ML-DD-r2SCANH gives K2RbInP2 (Ibam) a predicted electronic band gap of 1.98 eV.